Learned estimates of DFT results for real and hypothetical materials (not first-principles results):

trigonal Rb3CaCd2F9 (space group P-3m1, trigonal) was studied in ML-r²SCAN, where its valence-band hole effective mass equals 2.0 m_0.